Output of a DFT surrogate for materials that may not exist (not calculations):

Crystal  Theory  Remark  Young's modulus [GPa]
a-(Na2O)0.58(In2O3)0.42  ML-r2SCAN+rVV10  a learned potential made the glass  60
amorphous Lu33Se56S11  ML-r2SCAN+rVV10  a learned potential made the glass  47.1
a-Hf0.72Sr0.14Si0.14O0.744N0.744  ML-r2SCAN+rVV10  a learned potential made the glass  134
amorphous In42Sn30Zn28 oxide  ML-r2SCAN+rVV10  a learned potential made the glass  111
a-(SnO2)0.47(MgO)0.35(SiO2)0.18  ML-r2SCAN+rVV10  a learned potential made the glass  117
a-(SiO2)0.5(BaO)0.389(Nb2O5)0.111  ML-r2SCAN+rVV10  a learned potential made the glass  53
amorphous Si95Zr5 oxynitride with 20% N  ML-r2SCAN+rVV10  a learned potential made the glass  97
amorphous As31Y4Te65  ML-r2SCAN+rVV10  a learned potential made the glass  20.1
a-(Ta2O5)0.46(TiO2)0.277(GeO2)0.263  ML-r2SCAN+rVV10  a learned potential made the glass  89
Si$_{24}$Al$_{13.5}$O$_{51.3}$N$_{11.3}$ glass  ML-r2SCAN+rVV10  a learned potential made the glass  116
a-Mg80C10H10 (at.%, mass density 1.996 g cm⁻³)  ML-r2SCAN+rVV10  a learned potential made the glass  47.3
a-(Bi2O3)0.439(ZnO)0.561  ML-r2SCAN+rVV10  a learned potential made the glass  49.2
a-Bi8Te60S32 (at.%)  ML-r2SCAN+rVV10  a learned potential made the glass  18.9
a-Ge28Te35Se29S8 (at.%)  ML-r2SCAN+rVV10  a learned potential made the glass  18.1
a-(SnO2)0.578(MgO)0.267(In2O3)0.111(WO3)0.044  ML-r2SCAN+rVV10  a learned potential made the glass  121
a-As18Sb27Se55 (at.%)  ML-r2SCAN+rVV10  a learned potential made the glass  18.1
amorphous Ge12Te32Se56  ML-r2SCAN+rVV10  a learned potential made the glass  15.6
a-(HfO2)0.74(ZnO)0.13(MgO)0.13  ML-r2SCAN+rVV10  a learned potential made the glass  142
a-(SnO2)0.646(Ga2O3)0.149(In2O3)0.093(ZnO)0.112  ML-r2SCAN+rVV10  a learned potential made the glass  124
amorphous Sr68Ni32 oxynitride with 46% N  ML-r2SCAN+rVV10  a learned potential made the glass  50.1
a-Sn25Te37S38 (at.%)  ML-r2SCAN+rVV10  a learned potential made the glass  23.0
a-Ag7Si19As26Te48 (at.%)  ML-r2SCAN+rVV10  a learned potential made the glass  24.9
a-Si10Te77Se13 (at.%)  ML-r2SCAN+rVV10  a learned potential made the glass  17.5
a-(In2O3)0.219(SiO2)0.439(GeO2)0.271(Ga2O3)0.071  ML-r2SCAN+rVV10  a learned potential made the glass  80